Calculated results with some random noise added

The Al_La–Al_La pair in hexagonal La2O3 was studied in approximate HSE06, where its transition level above valence band (+1/0) equals 0.93 eV.
Within approximate r2SCAN, Ru_i diffusion in orthorhombic YF3 (Pnma) (q = +1, unpaired electrons: 1) is found to have a migration barrier (along [0 1 0]) of 1 eV.
Within approximate HSE06, the Si_B–Be_B pair in cubic BAs is found to have a binding energy (positive if they attract) (Be_B(-1) + Si_B(+1) → Be_B–Si_B(0)) of 0.42 eV.
The H_i–La_Hf pair in ferroelectric orthorhombic HfO2 was studied in approximate HSE06, where its binding energy (positive if they attract) (La_Hf(-1) + H_i(-1) → La_Hf–H_i(-2)) equals 1.11 eV.
The Va_O–S_O pair in β-Ga2O3 was studied in approximate HSE06 (remark: S_O–v_O(+6) may not be converged; the host may rearrange around S_O–v_O(+6)), where its transition level above valence band (+6/+4) equals 0.57 eV.
B on Si's site next to Sc on Si's site in 4H-SiC (P63mc) was studied in approximate HSE06, where its binding energy (positive if they attract) (B_Si(-1) + Sc_Si(-1) → B_Si–Sc_Si(-2)) equals -1.18 eV.
Within approximate HSE06, Ag_Si in c-Si is found to have a transition level above valence band (-1/-2) of 0.83 eV.
Within approximate r2SCAN, N_i diffusion in rutile GeO2 (P42/mnm) (q = +1) is found to have a migration barrier (in all three dimensions) of 0.95 eV.